compound	symmetry	functional	remark	result
stack of two Th<sub>2</sub>PSe<sub>2</sub> monolayers	-	ML-r2SCAN+rVV10	this method failed a lab check	work of adhesion 0.29 J m-2
GaAs<sub>1−x</sub>P<sub>x</sub> (x = 0.3125)/In<sub>x</sub>Ga<sub>1−x</sub>As (x = 0.125) heterojunction on a (110) GaAs substrate	-	ML-HSE06+SOC	this method failed a lab check	ΔE<sub>v</sub> (first layer relative to the second layer) -0.2 eV
Al2(N3)3N	R-3m	ML-DFT (r2SCAN)	-	electronic contribution to the dielectric constant from r2SCAN 2.8
Ba<sub>0.53</sub>Si<sub>0.47</sub>O<sub>0.895</sub>N<sub>0.383</sub> glass	-	ML-r2SCAN+rVV10	a learned potential made the glass	Young's modulus of elasticity 60 GPa
RbNd<sub>2</sub>CuTe<sub>4</sub>(130) surface	#63	ML-r2SCAN+rVV10	-	surface energy per unit area 0.5 J m-2
tantalum pentoxide (111) covered by molybdenum(110)	-	ML-r2SCAN+rVV10 with HSE06 band edges	-	barrier height Φ<sub>Bn</sub> 0.8 eV
largely disordered AlZn on amorphous SiO2	-	ML-DFT (r2SCAN)	a learned potential made the glass; this method failed a lab check	effective gate work function φ<sub>m</sub>,eff 3.9 eV
La<sub>3</sub>Al<sub>4</sub>In<sub>2</sub>Fe<sub>5</sub>W<sub>10</sub>	#71	ML-DFT (r2SCAN)	-	formation enthalpy 0.0 eV/atom
SiGe(100) contacted by barium monosilicide	-	ML-r2SCAN with HSE06 band edges	this method failed a lab check	barrier height Φ<sub>Bn</sub> 0.6 eV
germanium(100) contacted by ScIr<sub>2</sub>	-	ML-r2SCAN with HSE06 band edges	this method failed a lab check	barrier height Φ<sub>Bn</sub> 0.4 eV
41P<sub>2</sub>O<sub>5</sub>-36B<sub>2</sub>O<sub>3</sub>-23Al<sub>2</sub>O<sub>3</sub> glass (mol%)	-	ML-r2SCAN with HSE06's shift	a learned potential made the glass; this method failed a lab check	predicted Tauc gap 7.6 eV
Y<sub>2</sub>Pd<sub>7</sub>Al(001) surface	#67	ML-DFT (r2SCAN)	-	surface energy per unit area 1.5 J m-2
Ba<sub>2</sub>SrPt<sub>6</sub>	#162	ML-DFT (r2SCAN)	-	incompressibility 99 GPa
lanthanum magnesium pentaborate	#14	ML-DFT (r2SCAN)	-	modulus of elasticity in shear 85 GPa
YZrTaN3	P21/m	ML-DFT (r2SCAN)	-	modulus of elasticity in shear 147 GPa
copper gallium sulfide (101) with a zirconium trisulfide (001) overlayer	-	ML-r2SCAN+rVV10 with HSE06 band edges	-	ΔE<sub>v</sub> (film relative to the substrate) -1.0 eV